Estimates, from a fitted model

ML-estimated highest phonon frequency [cm⁻¹]
GdMo₂NaO₈ 900
monoclinic La₂MnO₆Os (No. 14) 650
Hf₀.₁₈Zr₀.₈₂SiO₄ 1000
BeAl2P2 570
C₂CaO₆Zn 1400
CsSn0.8Pb0.2I3 110
CoO₃Rb₃ 650
Ba₂Nb₂O₇ 860
Mn0.82Fe0.18CO3 1500
trigonal Ba₃CuO₉Ta₂ (No. 164) 820
H₆Sn₆ 1500
Nb₁.₄Fe₄Ir₀.₆O₉ 770
Bi₂In₄O₉ 710
Os₀.₇Ir₀.₃O₂ 750
Ir₀.₇₆Co₀.₂₄O₂ 770
Hf₀.₃Zr₀.₇SiO₄ 1000